## a-Te0.84Bi0.16O1.92
ML-r2SCAN+rVV10 results
remark: a learned potential made the glass
density (d): 6.08 g/cc

## a-Hf0.44Sc0.32Zr0.24OxNy (N/(N+O) = 0.25)
ML-r2SCAN+rVV10 results
remark: a learned potential made the glass
density (d): 7.05 g/cc

## a-Ge20In12Se68
ML-r2SCAN+rVV10 results
remark: a learned potential made the glass
density (d): 4.56 g/cc

## a-Al0.68Si0.32OxNy (N/(N+O) = 0.17)
ML-r2SCAN+rVV10 results
remark: a learned potential made the glass
density (d): 2.95 g/cc